Machine-learning estimates, not calculations

Task: estimate the estimated HSE06 result for a single F interstitial paired with a single Zr atom replacing Al at nearest-neighbour distance in θ-Al2O3 in C2/m.
Answer: energy lowering upon pairing, Zr_Al(0) + F_i(-1) → Zr_Al–F_i(-1) 0.78 eV

Q: What does surrogate HSE06 give for the 0 state of Ge on interstitial sites in ZnTe (zinc-blende)?
A: The migration barrier is 0.54 eV.